- hexagonal NaSr(CO3)F (space group P-6m2, no. 187): ML-DFT-r2SCAN elastic stiffness constant C13 39 GPa
- orthorhombic Al4Ni3Rh (space group Pmmm, no. 47): ML-DFT-r2SCAN elastic stiffness constant C13 143 GPa